The ML-estimated θ_D of Ba3BeGd2O13Pt3, for what it's worth, is 301 K.
// Si0.581Hf0.249GeTe4: ML-estimated Debye θ is 153 K
Regarding Ti3P, its ML-estimated Debye temperature is 420 K.
# room-temperature ML-estimated Debye temperature for YV6Ga6
value = '450 K'
LaSr0.41Ba0.59NiO4 is described by an ML-estimated Debye temperature of 320 kelvins.
Ni4Rh3O10 (ML-estimated Debye temperature: 503 K)
One useful number: Pm-3m MnCo3N has an ML-estimated Debye temperature Θ_D of 390 kelvins.
SmAs2Pt3 | ML-estimated characteristic Debye temperature | 196 K
Regarding Nb3Sb2, its ML-estimated Debye θ is 286 K.